Machine-learning estimates for materials that may not exist (not first-principles results):

P-3m1 Sb2Te(0001) on Cmcm La3TaO7(001); ML-r2SCAN+rVV10 (remark: this method failed a lab check); ideal work of separation (W$_{sep}$): 0.40 J/m²